compound	symmetry	method	remark	estimated onset above band gap [eV]
Ca8P5Br	I-4	ML-r²SCAN shifted to the HSE06 gap	-	0.181
MgZn(CN2)2	I-42d	ML-r²SCAN+rVV10 shifted to the HSE06 gap	-	0.491
ordered ZnSe0.5S0.5	R3m	ML-r²SCAN+rVV10 shifted to the HSE06 gap	-	0.065
Tl4AlBr3Cl4	P63/m	ML-r²SCAN shifted to the HSE06 gap + SOC	-	0.171
La6N3S4I	Pnma	ML-r²SCAN shifted to the HSE06 gap	-	0.394
La5TlS8	I-4	ML-r²SCAN+rVV10 shifted to the HSE06 gap	-	0.425
Mg3Co2Mo5F30	Pm	ML-r²SCAN+U shifted to the HSE06 gap	-	0.238
Al3CrO6	R32	ML-r²SCAN shifted to the HSE06 gap	-	0.086
Ge2SiS6	Ibam	ML-r²SCAN shifted to the HSE06 gap	-	0.374
Er3TeSe2Br3	F-43m	ML-r²SCAN+rVV10 shifted to the HSE06 gap	4f levels left out	0.382
Rb3La3Hg3Ge2Se3S9	Cmcm	ML-r²SCAN+rVV10 shifted to the HSE06 gap	-	0.263
RbGeBrF2	P21/m	ML-r²SCAN+rVV10 shifted to the HSE06 gap	-	0.100
Y2Te3	R-3	ML-r²SCAN shifted to the HSE06 gap + SOC	-	0.403
Mn6H10N2O4	Ibam	ML-r²SCAN+rVV10 shifted to the HSE06 gap	-	0.518
EuCuTeO6	P-31c	ML-r²SCAN shifted to the HSE06 gap	-	0.052
Y2ZrS5	Pnma	ML-r²SCAN shifted to the HSE06 gap	-	0.505
Rb2La2Bi6PbO15	C2/m	ML-r²SCAN shifted to the HSE06 gap	-	0.442
KSrTaBH11	P21	ML-r²SCAN shifted to the HSE06 gap	-	0.205
Tl3Bi2ScSe6	C2/m	ML-r²SCAN+rVV10 shifted to the HSE06 gap	-	0.832
K2SO3	P-3	ML-r²SCAN shifted to the HSE06 gap	-	0.147
C2H3Pb2N3O5S	C2/c	ML-r²SCAN+rVV10 shifted to the HSE06 gap	-	0.130
CaIr2O4	P21/m	ML-r²SCAN+U shifted to the HSE06 gap	-	0.184
CuCdAlTe3	Cm	ML-r²SCAN shifted to the HSE06 gap	-	0.146
Nb3SbO6	Cc	ML-r²SCAN shifted to the HSE06 gap	-	0.169